At the ML-r2SCAN meta-GGA level, SeSi₃Te₅ (space group P2₁/c, no. 14) shows a conduction-band effective mass of 0.82 m_0.
At the ML model of a learned potential level, amorphous SiAsSe (atomic ratio Si:As:Se = 4:35:61) shows a mass density (ρ) of 4.09 g/cm^3.
According to ML-r2SCAN+U, F₅K₂NaOV (space group I4mm, no. 107) (remark: without LO-TO splitting) has a highest Γ-point phonon frequency of 867 cm-1.
At the ML-r2SCAN meta-GGA level, paired B-on-Be and Be-on-B antisites in BBe₂F₂KO₃ (space group R3̄c, no. 167) (charge: 0) shows a swap energy ΔE_swap for two nearby atoms of 1.57 eV.
According to ML-r2SCAN meta-GGA, InBN2 (space group P2) (remark: without LO-TO splitting) has a highest Γ-point phonon frequency of 1405 cm-1.
At the ML-r2SCAN meta-GGA level, O₅Sr₃Zr (space group P6̄m2, no. 187) shows an effective mass of holes of 1.98 m_0.
At the ML-HSE06+SOC level, In0.5625Al0.4375As0.4375P0.5625/In0.5Al0.3125Ga0.1875As0.8125P0.1875 on AlP(110) (remark: this method failed a lab check) shows an Ev(In₀.₅₆₂₅Al₀.₄₃₇₅As₀.₄₃₇₅P₀.₅₆₂₅) - Ev(In₀.₅Al₀.₃₁₂₅Ga₀.₁₈₇₅As₀.₈₁₂₅P₀.₁₈₇₅) of -0.27 eV.
According to ML-HSE06+SOC, the GaAs₀.₁₂₅P₀.₆₂₅Sb₀.₂₅–In₀.₁₂₅Al₀.₂₅Ga₀.₆₂₅As heterointerface, (110) orientation, at the in-plane lattice constant of Ge (remark: this method failed a lab check) has an Ec(In₀.₁₂₅Al₀.₂₅Ga₀.₆₂₅As) - Ec(GaAs₀.₁₂₅P₀.₆₂₅Sb₀.₂₅) of -0.20 eV.
At the ML-r2SCAN meta-GGA level, Mn in dilute solid solution in Si (space group Im3̄m, no. 229) shows a solution enthalpy referenced to the pure solute element of 0.26 eV.
According to ML-r2SCAN+rVV10, C16H8O8Mn (space group C2/c) has an effective mass of holes of 23.5 m_0.
At the ML-r2SCAN meta-GGA level, Ba9Ga6Sb2O15 (space group Pmmm) shows a shear modulus of elasticity of 43.4 GPa.
At the ML-r2SCAN+rVV10 level, Br₆HPa (space group P1̄, no. 2) shows an effective mass of holes of 2.99 m_0.
According to ML-r2SCAN meta-GGA, Ba₈Nb₁₅O₄₈Sb (space group Cm, no. 8) has a conduction-band effective mass of 1.16 m_0.
At the ML model of a learned potential level, amorphous Si67La28Ta5 oxynitride with 40% N shows a mass density (ρ) of 4.28 g/cm^3.
At the ML-r2SCAN with HSE06 band edges level, a WP₂/SiGe(110) stack (remark: this method failed a lab check) shows a Schottky barrier to the conduction band of 0.61 eV.
According to ML-r2SCAN with HSE06 band edges, an Au₅Sn/3C-SiC(100) stack (remark: this method failed a lab check) has a Schottky barrier to the conduction band of 0.33 eV.